# Approximate values from a learned model for real and hypothetical materials (not first-principles results)

Calculations on SnC2O4 in C2/c with ML-r²SCAN+rVV10 (remark: without LO-TO splitting) yield a highest zone-center phonon of 1706 cm-1. Calculations on Nb4Al23 in P6_3/mmc, no. 194 with ML-r2SCAN (remark: without LO-TO splitting) yield a highest zone-center phonon of 418 cm-1. Calculations on Cs2K2Si2TeSe4S in Cm, no. 8 with ML-r²SCAN+U+rVV10 (remark: without LO-TO splitting) yield a highest zone-center phonon of 519 cm-1. With ML-r²SCAN+U, we obtain for CdAlCrO4 in Imma, no. 74 (remark: without LO-TO splitting) a highest zone-center phonon of 721 cm-1. Calculations on SrMgSi2P4 in I-4, no. 82 with ML-r²SCANh (remark: without LO-TO splitting) yield a highest zone-center phonon of 500 cm-1. Calculations on Rb2Na2IrO4 in C2/m, no. 12 with ML-r2SCAN (remark: without LO-TO splitting) yield a highest zone-center phonon of 696 cm-1. With ML-r2SCAN, we obtain for KTlCdF6 in P312, no. 149 (remark: without LO-TO splitting) a highest zone-center phonon of 440 cm-1. Calculations on Ba2Sb2O5 in P2_1/c, no. 14 with ML-r2SCAN (remark: without LO-TO splitting) yield a highest zone-center phonon of 672 cm-1.